Estimates for ideal, clean interfaces

formula  method  remark  result
Fd-3m YPt<sub>2</sub>(110) on a Pnnm PtO<sub>2</sub>(010) substrate  ML-r2SCAN+rVV10  this method failed a lab check: work of separation  ideal work of separation (W<sub>sep</sub>) 4.8 J m⁻²
P6<sub>3</sub>/mcm Hf<sub>5</sub>Si<sub>3</sub>(10-11) on a R-3m KDyS<sub>2</sub>(10-14) substrate  ML-r2SCAN+rVV10  this method failed a lab check: work of separation  ideal work of separation (W<sub>sep</sub>) 1.5 J m⁻²
P6/mmm ZrB<sub>2</sub>(10-11) on a Pm-3m YbIn(111) substrate  ML-r2SCAN+rVV10  -  ideal work of separation (W<sub>sep</sub>) 2.6 J m⁻²
I-4 Cu<sub>2</sub>ZnSnS<sub>4</sub>(100) on a Pnma BaI<sub>2</sub>(100) substrate  ML-r2SCAN+rVV10  -  ideal work of separation (W<sub>sep</sub>) 0.8 J m⁻²
Pmmn CrSBr(001) on a Fm-3m AgBr(100) substrate  ML-r2SCAN+rVV10  -  ideal work of separation (W<sub>sep</sub>) 0.3 J m⁻²
Pm-3m BaMoO<sub>3</sub>(111) on an I4<sub>1</sub>/amd LuPO<sub>4</sub>(110) substrate  ML-r2SCAN+rVV10  this method failed a lab check: work of separation  ideal work of separation (W<sub>sep</sub>) 1.7 J m⁻²
Fm-3m NiSi<sub>2</sub>(111) on a Pm-3m AuZn(110) substrate  ML-r2SCAN+rVV10  -  ideal work of separation (W<sub>sep</sub>) 2 J m⁻²
interface between Rh(001) and Pd-terminated PdCoO<sub>2</sub>(0001) (delafossite structure)  ML-r2SCAN+rVV10  this method has passed no lab check, and failed one on pairs that react  separation work 4.7 J m⁻²